Estimates, from a fitted model

For each compound: ML-estimated melting point [K]; ML-estimated formation enthalpy [eV/atom]; ML-estimated Knoop hardness [GPa]; ML-estimated Debye temperature [K]; ML-estimated thermal conductivity [W/m·K]
Si₁.₄Zn₀.₆Zr | 1807, -0.70, 8.5, 500, 18
Zr0.31Ti0.69 | 1704, -0.03, 2.46, 310, 16
Dy2Pb2O7 | 1845, -2.34, 9.5, 370, 1.6
AuRh₂ | 1692, 0.12, 1.28, 310, 58
Gd₂Ta | 1646, 0.03, 1.46, 190, 9
Hg₂Tb | 1379, -0.53, 1.51, 180, 19
MgTb₂ | 1168, -0.09, 1.13, 190, 9
Ag₂Cl₈EuZn₂ | 674, -1.52, 0.98, 160, 0.48
AsBr₃S | 335, -0.32, 0.480, 130, 0.76
Ni0.62Zn0.38O | 1929, -1.45, 5.8, 540, 10
DyRu₁₀V₂ | 1901, -0.09, 5.6, 360, 15
Ce₂₆Ru₈Sb₉ | 1322, -0.79, 3.00, 160, 1.1
SrNa2Ca(PO4)2 | 1591, -2.99, 4.12, 490, 2.0
CdRh | 1557, -0.17, 2.13, 290, 90
Ca₂CsMn₂O₁₀Re | 1516, -2.33, 6.5, 370, 1.5
F₆LaRb₃ | 1217, -3.50, 1.12, 220, 1.2